LaPd5/InGaAs2(001) Schottky junction | ML-r2SCAN with HSE06 band edges (remark: this method failed a lab check) | n-type SBH -0.10 eV
V3B2/Ga2AsSb(001) Schottky junction | ML-r2SCAN with HSE06 band edges (remark: this method failed a lab check) | n-type SBH 0.15 eV